Estimates from a network trained on simulations (not first-principles results)

compound, symmetry, case, method, specific surface energy [J/m2]
TiV2Si, Ama2, (120)-oriented surface, ML-r2SCAN, 2.23
La2Ag12Al5, R-3m, (11-20)-oriented surface, ML-r2SCAN, 1.10